Approximate values: calculated results with some random noise added.

Result for Au on Si's site next to interstitial H in diamond cubic Si (Fd-3m), approximate DFT-HSE06 level, binding energy of the complex for neutral pair from neutral constituents (energy released on pairing): about 1.33 eV.
Density functional theory with approximate DFT-r2SCAN puts the binding energy of the complex for (Fe_Ga-Sc_Ga)^1- from Fe_Ga^1- + Sc_Ga^0 (energy released on pairing) for a pair made of a Fe-for-Ga substitution and a Sc-for-Ga substitution (FeGa–ScGa) in GaN at -0.05 eV.
Q: What is the approximate DFT-HSE06 binding energy of the complex for neutral pair from neutral constituents (energy released on pairing) for a pair made of a Cl-for-O substitution and a Cl-for-O substitution (ClO–ClO) in β-Ga2O3 (C2/m, monoclinic)? A: about -0.47 eV.
If approximate DFT-HSE06 is used for V_O-mediated Cl_O diffusion in α-quartz GeO2 (P3121, trigonal, 3+ charge state) (remark: The guest and the vacancy have formal charges of one sign, so they may repel, and be kept together only by the definition), the resulting highest saddle-point energy for solute jumps is about 1.5 eV.
Modelling a pair made of a S-for-O substitution and a Ti-for-Hf substitution (SO–TiHf) in m-HfO2 with approximate DFT-HSE06, one finds that the binding energy of the complex for Fermi level at the conduction band minimum (energy released on pairing) is about 0.74 eV.
The value we adopt for the approximate DFT-r2SCAN metastable charge-state transition level (1-/2-) referenced to the VBM of Ca on Zr's site next to La on Zr's site in monoclinic ZrO2 (P21/c) (remark: the host may rearrange around Ca_Zr–La_Zr(-1)) is 0.59 eV.
